orthorhombic Sn4AuK3 (Pmmn), neutral V_Sn defect, Sn-rich | ML-r²SCAN | formation enthalpy: 1.45 eV
monoclinic NbSnRb2Te4 (C2), neutral V_Sn defect, Sn-rich | ML-r2SCAN+rVV10 | formation enthalpy: 0.93 eV
kesterite-type copper magnesium tin selenide, neutral V_Se defect, Se-rich | ML-r²SCAN | formation enthalpy: 2.05 eV
cubic PdRuAs6 (Pn-3), neutral V_As defect, As-rich | ML-r²SCAN | formation enthalpy: 2.55 eV
Ti3PtO8 (P-3m1), neutral O vacancy, O-rich | ML-r²SCAN | formation enthalpy: 2.38 eV
SrCuGa4 (Cmcm), neutral Ga vacancy, Ga-rich | ML-r²SCAN | formation enthalpy: 0.62 eV
monoclinic LaIn2B3O9 (P2_1/m), neutral V_O defect, O-rich | ML-r²SCAN | formation enthalpy: 5.40 eV
rhombohedral Zr3ScC3N (R3m), neutral V_N defect, N-rich | ML-r²SCAN | formation enthalpy: 3.35 eV
hexagonal Pb2GaFe3 (P6/mmm), neutral V_Fe defect, Fe-rich | ML-r²SCAN | formation enthalpy: 0.30 eV
orthorhombic CaBZn2 (Cmcm), neutral V_Ca defect, Ca-rich | ML-r²SCAN | formation enthalpy: 2.46 eV
Sr2NbAsRuO10 (P-1), neutral O vacancy, O-rich | ML-HSE06 | formation enthalpy: 1.48 eV
hexagonal InIrY (P-62m), neutral V_In defect, In-rich | ML-r²SCAN | formation enthalpy: 2.24 eV
BaCu2Ge2 (I4/mmm), neutral Cu vacancy, Cu-rich | ML-r²SCAN | formation enthalpy: 0.57 eV
monoclinic UNiZn2O6 (C2/c), neutral V_O defect, O-rich | ML-r2SCAN+U | formation enthalpy: 3.90 eV
orthorhombic holmium(III) selenide (Fddd), neutral V_Ho defect, Ho-rich | ML-r²SCAN | formation enthalpy: 8.53 eV
hexagonal Cu4Ir3Sn (P6_3/m), neutral V_Ir defect, Ir-rich | ML-r²SCAN | formation enthalpy: 0.52 eV